Surrogate-model predictions

Q: What does ML-estimated r2SCAN+rVV10 give for the tetragonal CrO2(110)/bcc Mo(100) interface?
A: The work of separation is 3.29 J m-2.

Q: What does ML-estimated r2SCAN+rVV10 give for the CsCl-type SmRh(110)/tetragonal CuGaSe2(101) interface (remark: this method failed a lab check: work of separation)?
A: The work of separation is 1.91 J m-2.

Q: What does ML-estimated r2SCAN+rVV10 give for the cubic Mo3Ge(111)/cubic PtAl(111) interface?
A: The work of separation is 4.35 J m-2.

Q: What does ML-estimated r2SCAN+rVV10 give for the bcc Li(110)/tetragonal BaTiO3(100) interface (remark: this method failed a lab check: work of separation)?
A: The work of separation is 1.9 J m-2.